VSr4O7 (P21, #4)
functional: ML-r²SCAN
remark: without LO-TO splitting
highest Γ-point phonon frequency: 824 1/cm

Na4Al3Cd5As3S7 (P212121), As on S's site
functional: ML-HSE06
remark: further charges may be stable
(−1/0) acceptor level above the valence band: 0.5 eV

Ga5Al6Ta (Cmmm, #65)
functional: ML-r²SCAN
estimated bandgap energy: 0.0 eV

amorphous As27Si9Ge21Se43
functional: an ML model of a learned potential
dens.: 4.2 g/cm³

RuPd2 (P-3m1)
functional: ML-r2SCAN, quasi-harmonic to first order
average linear CTE at 300 K (r2SCAN): 11 ppm/K

ScLaKSbSe6 (P21, #4), temperature: 300
functional: ML-r²SCAN
Tr(κ_L)/3 of the isotopically pure material at 300 K (BTE, r2SCAN functional): 0.9 W m⁻¹ K⁻¹

a-S0.61Se0.25Si0.14
functional: ML-r2SCAN+rVV10
remark: a learned potential made the glass
energy of formation from the elements: -0.2 eV atom⁻¹

amorphous SiO2/HfO2 with an oxide layer of 75% Pm and 25% Be
functional: ML-r²SCAN
remark: a learned potential made the glass; this method failed a lab check; the HfO2 is largely crystalline
ΔV_T: -0.44 V

Sr5As3F (I4/mcm), F migration by the interstitial mechanism, charge: -1, path: the easiest
functional: ML-HSE06 on a learned potential's paths
E_m: 0.6 eV

F4WO5 (I-4, #82), (101) surface
functional: ML-r2SCAN+U
surface energy γ: 0.0 J m-2

CuAu (101)–ThH2-structured Pt2Si (100) interface
functional: ML-r2SCAN+rVV10
remark: this method failed a lab check
work of interfacial separation per unit area: 2.7 J m-2

FeSnSe2O8 (P21/c, #14)
functional: ML-r2SCAN+U
m_h*: 30 m_0

Cd6NaKH2O8 (P1, #1)
functional: ML-r²SCAN
m_h*: 4 m_0

Pd2B/Ge (110)
functional: ML-r2SCAN with HSE06 band edges
remark: this method failed a lab check
n-SBH: 0.6 eV

Ir2Zr3SrCS8 (Cmcm, #63), (010) surface, from the bulk band edges
functional: ML-r²SCAN
valence band maximum below the vacuum level: 3.0 eV

amorphous Hf54Mg41Al5 oxide
functional: ML-r2SCAN+rVV10
remark: a learned potential made the glass
E: 143 GPa

orthorhombic Zr3AlN (021)/tetragonal BaAu2O4 (112)
functional: ML-r2SCAN+rVV10 with HSE06 band edges
remark: this method failed a lab check
n-SBH: 1.1 eV

AgSr2O2Br (R-3m, #166)
functional: ML-r²SCAN
CBM effective mass: 0.8 m_0

Zn4PPb12 (Im-3m)
functional: ML-r²SCAN
shear modulus μ: 9 GPa

BeRe5Zr3 (R-3, #148)
functional: ML-r²SCAN
estimated bandgap energy: 0.0 eV

Ni3AuN (Pm-3m)
functional: ML-r²SCAN
bare plasma frequency ω_pl: 3.6 eV

Nb2Ge (I4/mmm, #139), (101) surface
functional: ML-RPBE
RPBE adsorption energy of H: -0.9 eV

MgBa2O3 (C2/c, #15)
functional: ML-r²SCAN
total (electronic + ionic) dielectric constant: 18

amorphous Si91La9 oxynitride with 75% N
functional: ML-r2SCAN+rVV10
remark: a learned potential made the glass
energy of formation from the elements: -1.6 eV atom⁻¹

Ru2La2Si2C (C2/m, #12)
functional: ML-GGA-PBEsol
estimated bandgap energy: 0.0 eV

MgPd4As8 (I41/a, #88), Pd–Mg antisite pair, charge: 0
functional: ML-r²SCAN
energy cost of swapping two nearby atoms: 1.3 eV

Ba0.9Al0.1O1.05/GaN
functional: ML-r2SCAN with hybrid band edges
remark: a learned potential made the glass; this method failed a lab check
CBM of the insulator relative to the semiconductor: 0.9 eV

amorphous Ga61S32Se7
functional: ML-r2SCAN+D3
remark: a learned potential made the glass
estimated bandgap energy with band tails omitted: 1.9 eV

ScMg3Cu4 (P4/mmm)
functional: ML-r²SCAN
resistivity ρ at 300 K: 10 micro-ohm cm

junction between In0.5625Ga0.4375P and ZnSe on GaAs(110)
functional: ML-HSE06 + SOC
remark: this method failed a lab check
CBM of the second layer relative to the first layer: 0.0 eV

amorphous Y62Ge22Pb16 oxide
functional: ML-r2SCAN+rVV10
remark: a learned potential made the glass
energy of formation from the elements: -3.0 eV atom⁻¹

C26H20N6 (P-1, #2)
functional: ML-HSE06
estimated bandgap energy: 2.8 eV